## Al1 As1 Cd1 Se1 (P3m1)
ML-r2SCANh results
estimated band gap: 2.1 eV